Approximate values: calculated results with some random noise added.

[approximate PBE0] The (+1/+2) charge transition level above the VBM for the S_{O}–F_{O} pair in low quartz (SiO2) (remark: F_O–S_O(+1) has rearranged away from the named sites; the host may rearrange around F_O–S_O(+2)) is about 1.2 eV.
Based on approximate HSE06 hybrid DFT, the (+1/+2) charge transition level above the VBM for the Ti_{Si}–S_{C} pair in 4H-SiC is estimated at about 1.7 eV.
Our approximate HSE06 hybrid DFT estimate of the (+2/+3) charge transition level above the VBM for the Cu_{i}–Ga_{Al} pair in sapphire (Al2O3) is 1.3 eV.
The approximate r2SCAN meta-GGA (-1/0) charge transition level above the VBM for the Vac_{Ga}–B_{Ga} pair in GaN (remark: B_Ga–v_Ga can rearrange into a lower defect) is about 0.8 eV.
Method: approximate r2SCAN meta-GGA; property: (0/+1) charge transition level above the VBM; structure: Ta on Zr's site next to a vacancy of O in monoclinic ZrO2 (P21/c); value: about 3.61 eV.
For the (0/+2) charge transition level above the VBM of Ba on Hf's site next to a vacancy of O in monoclinic HfO2 (P21/c) (remark: the host may rearrange around Ba_Hf–v_O(+2); a lower state of Ba_Hf–v_O(+2) may be missing), approximate r2SCAN meta-GGA yields 0.84 eV.
System: the Vac_{O}–Ca_{Y} pair in cubic Y2O3; functional: approximate PBE0; (-1/0) charge transition level above the VBM: about 4.9 eV.
Evaluating the (+3/+5) charge transition level above the VBM for the Zn_{Ga}–S_{O} pair in beta-Ga2O3 (C2/m, monoclinic) (remark: S_O–Zn_Ga(+5) can rearrange into a lower defect; S_O–Zn_Ga(+5) has rearranged away from the named sites; S_O–Zn_Ga(+5) may not be converged; the host may rearrange around S_O–Zn_Ga(+5)) with approximate PBE0 gives about 1.62 eV.
Note that the approximate r2SCAN meta-GGA (-6/-5) charge transition level above the VBM for the Ta_{Hf}–Al_{Hf} pair in o-HfO2 (Pca2_1, orthorhombic) (remark: some electrons of Al_Hf–Ta_Hf(-5) may be the host's own; Al_Hf–Ta_Hf(-5) may not be converged; some electrons of Al_Hf–Ta_Hf(-6) may be the host's own; Al_Hf–Ta_Hf(-6) may not be converged) is about 4.83 eV.
Modelling the Ta_{Hf}–Ca_{Hf} pair in monoclinic HfO2 with approximate r2SCAN meta-GGA, one finds that the (-3/-2) charge transition level above the VBM is about 4.48 eV.
